ML estimates.

Os1 Re3 Y1 Zr1 in P6₃mc / ML-r2SCAN / incompressibility: 242 GPa
CuSb6TeSe in P-3m1 / ML-r2SCAN / incompressibility: 31.2 GPa
Ba2Mg6ZnAg in Fm-3m / ML-r2SCAN / incompressibility: 31.9 GPa
B1 Ge1 Pt6 Sr2 in R3̄m / ML-r2SCAN / incompressibility: 138 GPa
Ga3 Li2 S8 Se1 Si1 Zn4 in P1̄ / ML-r2SCAN / incompressibility: 48.2 GPa
Cu2 O3 Sr1 in Cmmm / ML-r2SCAN / incompressibility: 109 GPa
Co1 Na1 S2 in P1 / ML-r2SCAN / incompressibility: 34.5 GPa
C₆H₁₄ClEuN₁₀O₇ in P1̄ / ML-r²SCAN+rVV10 / incompressibility: 25.0 GPa